These calculated values have been blurred a little, so none is exact

Crystal & Space group & System & Theory & Remark & Result \\
\hline
beta-gallia & - & Zr substitutional on Ga next to a C substitutional on O (ZrGa–CO) & approximate DFT-HSE06 & - & pair binding energy ($\mathrm{C_{O}}^{2-}$ + $\mathrm{Zr_{Ga}}^{1+}$ ⇌ ($\mathrm{C_{O}}$-$\mathrm{Zr_{Ga}}$)$^{1-}$, energy released on pairing) 0.55 eV \\
alpha-quartz SiO2 & P3221 & N on O's site next to Sn on Si's site & approximate DFT-HSE06 & the host may rearrange around N_O–Sn_Si(+3); N_O–Sn_Si(+3) may not be converged & pair binding energy ($\mathrm{N_{O}}^{1+}$ + $\mathrm{Sn_{Si}}^{0}$ + 2 h⁺ ⇌ ($\mathrm{N_{O}}$-$\mathrm{Sn_{Si}}$)$^{3+}$, energy released on pairing) 0.87 eV \\
monoclinic hafnium dioxide & P2$_{1}$/c & Al substitutional on Hf next to an Al substitutional on Hf (AlHf–AlHf) & approximate DFT-HSE06 & - & pair binding energy (neutral pair from neutral constituents, energy released on pairing) 1.49 eV \\
diamond cubic elemental silicon & - & substitutional B dopant next to a substitutional B dopant (BSi–BSi) & approximate DFT-HSE06 & - & pair binding energy ($\mathrm{B_{Si}}^{1-}$ + $\mathrm{B_{Si}}^{1-}$ ⇌ ($\mathrm{B_{Si}}$-$\mathrm{B_{Si}}$)$^{2-}$, energy released on pairing) -1.29 eV \\